Compound	Space group	Functional	Transverse sound speed [km/s]
Rh₈Mo₃Ti	P3m1	ML-r2SCAN	3.38
In₃Y	Pm3̄m	ML-r2SCAN	1.96
HgZr₃Hf₃Sb₂	P6̄2m	ML-r2SCAN	2.45
Nb2VFe2PbO12	P-1	ML-r²SCAN+U	3.16
V2Cr13	P-1	ML-r2SCAN	3.70
GaMn₇Zr₇Sb₁₄As	P3̄m1	ML-r2SCAN	2.51
ZnSrC	P2₁/c	ML-r2SCAN	2.21
Sr₆Cu₄B₈Pd₆Rh₉	Pm	ML-r2SCAN	2.68
K2Pt3O8	C2/m	ML-r2SCAN	2.05
InMo₆Ni	P4/mmm	ML-r2SCAN	3.08
Pb₃Nb₅Y₁₅Ba₃O₂	Pmmm	ML-r2SCAN	2.24
ScP3O9	Cc	ML-r2SCAN	3.88